Machine-learning estimates, not calculations

formula; space group; case; theory; remark; result
bixbyite In2O3; Ia-3; molybdenum on the indium site beside a B_In substitution; ML-predicted HSE06; -; Fermi-level-dependent binding energy at the host's own trapped hole's level 0.1 eV
litharge-type SnO; -; C on O's site next to S on O's site; surrogate HSE06; -; binding energy (positive if they attract) (C_O(0) + S_O(0) + h⁺ → C_O–S_O(+1)) 0.61 eV
In0.5Ga0.5As, with In and Ga in alternate (001) planes (the real alloy is mostly random); -; nearest-neighbour pair of a single Li atom replacing In and Ag occupying one In site; ML-estimated HSE06; -; binding energy (positive if they attract) (Ag_In(0) + Li_In(0) → Ag_In–Li_In(0)) 0.41 eV
w-AlN; -; Ti_Al-H_i pair; estimated HSE06; -; binding energy (positive if they attract) (Fermi level at the valence band's top) -0.44 eV
Cu2O; Pn-3m; P_Cu substitutional defect immediately neighbouring a single Mn interstitial; estimated HSE06; -; neutral complex dissociation energy -0.72 eV
Hf0.5Zr0.5O2 in hafnia's polar orthorhombic form, with Hf and Zr in alternate (001) planes; -; Cd_Hf-Ga_Hf pair; ML-predicted HSE06; -; energy gain upon Cd_Hf(-2) + Ga_Hf(-3) → Cd_Hf–Ga_Hf(-5) -0.59 eV
SiGe, ordered as zinc blende (the real alloy is random); -; substitutional P on the Ge site directly beside a single Ag atom replacing Si; estimated HSE06; -; E_B (neutral) 1.71 eV
fluorite CeO2; -; Se on O's site next to a vacancy of Ce; ML-predicted HSE06; -; binding energy of the complex formed via Se_O(0) + v_Ce(-2) → Se_O–v_Ce(-2) 3.09 eV
diamond cubic Si; Fd-3m; interstitial O next to interstitial vanadium (V, which isn't a vacancy); surrogate DFT-HSE06; -; pair binding energy (neutral defects, energy cost of separating the pair) 0.66 eV
α-quartz SiO2; -; K_i defect paired with a single Cr interstitial at nearest-neighbour distance; ML-predicted HSE06; -; binding energy of the neutral pair 2.15 eV
SiC; F-43m; Cu migration by the interstitial mechanism, 3C, charge +2; surrogate HSE06; -; migration enthalpy 1.98 eV
corundum (Al2O3); -; complex of La at an Al site and an extra, interstitial Cl atom; ML-predicted HSE06; -; binding energy with pair and constituents neutral 0.6 eV
bulk hexagonal BN; -; Si_B-Co_i pair; estimated HSE06; -; binding energy (attraction positive) for Si_B(-1) + Co_i(0) → Si_B–Co_i(-1) 1.39 eV
sinoite (Si2N2O); -; As_N-P_Si pair; surrogate HSE06; shallow levels aren't counted; transition level for -1/-3 relative to the VBM 6.02 eV
crystalline InGaZnO4, with Ga and Zn ordered in rows; -; complex of iron on the gallium site and yttrium substituting for zinc; ML-HSE06; shallow levels aren't counted; +2/+1 level below the conduction band minimum 2.87 eV
ZrO2; -; 0 state of Si in interstitial configuration, monoclinic; ML-predicted HSE06; -; migration barrier 2.23 eV
monoclinic HfO2; -; Al_Hf substitution paired with Lu at a Hf site; estimated HSE06; -; pair binding energy for a Fermi level at mid-gap -0.01 eV
Ge; -; +3 state of Ga atom at an interstitial site, diamond-cubic; surrogate r2SCAN; -; migration energy 0.75 eV
wurtzite ZnO; -; V_Zn vacancy next to an extra, interstitial Li atom; surrogate HSE06; -; binding energy (positive if they attract) (v_Zn(-1) + Li_i(+1) → v_Zn–Li_i(0)) 1.83 eV
β-Ga2O3; C2/m; Ga_O-Te_O pair; estimated HSE06; shallow levels aren't counted; transition level above valence band (+3/+1) 2.44 eV
cubic InP; F-43m; S on P's site next to Y on In's site; ML-predicted HSE06; -; pair binding energy (S_P(+1) + Y_In(0) → S_P–Y_In(+1)) 0.15 eV
HfSiO4; I41/amd; Mo migration by the interstitial mechanism, zircon-type, charge +4; surrogate HSE06; -; rate-limiting migration barrier 1.16 eV
bulk 2H-WSe2; -; Ti_W-V_Se complex; estimated HSE06; shallow levels aren't counted; energy of the 0/-1 transition above the valence band top 0.21 eV
quartz-type GeO2; -; first-neighbour pair formed by an extra F atom between lattice sites and the Sn-on-Ge substitution; estimated HSE06; -; binding energy (attraction positive) for Sn_Ge(0) + F_i(-1) → Sn_Ge–F_i(-1) 0.33 eV